| Formula | Symmetry | Case | Functional | Remark | ε(0/+1) − Ev [eV] |
|---|---|---|---|---|---|
| KNbO3 | No. 161 | W_Nb | ML-DFT-HSE06 | further charges may be stable | 3.7 |